# Approximate values from a learned model for real and hypothetical materials (not first-principles results)

ML-r2SCAN+rVV10 on a learned potential's paths gives diffusion of interstitial Ti in tetragonal TiCu4Se4 (space group I-42m, no. 121) (ion charge: 2, path: the easiest) an activation barrier for hopping of 1.19 eV.

ML-DFT-r2SCAN gives the (11-20) surface of hexagonal Rh3NdSi2 (space group P6/mmm, no. 191) a γ_surf of 1.93 J m-2.

ML-r2SCAN+D3 predicts that amorphous Ge28Sb20Si29Te23 (remark: a learned potential made the glass) has an estimated band gap excluding tail states of 1.12 eV.

ML-DFT-r2SCAN gives the (001) surface of tetragonal Ni2IrLa (space group P4/mmm, no. 123) a WF of 2.10 eV.